These calculated values have been blurred a little, so none is exact

Crystal & Case & Functional & Remark & Result \\
\hline
monoclinic HfO2 & complex of substitutional Nb on the Hf sublattice and interstitial N & approximate HSE06 & Nb_Hf–N_i can rearrange into a lower defect; N_i can rearrange into a lower defect & binding energy (Fermi level at the host's own trapped hole's level) 0.44 eV \\
theta-Al2O3 & Si on Al's site next to interstitial H & approximate HSE06 & - & stabilization energy of the pair in Si_Al(+1) + H_i(+1) → Si_Al–H_i(+2) -0.48 eV \\
monoclinic ZrO2 & mobile interstitial N carrying total charge -3 & approximate HSE06 & The r2SCAN search in 96 sites also met a path whose top is at only about 1.2 eV & rate-limiting migration barrier (within the (1 0 0) plane) 2.49 eV \\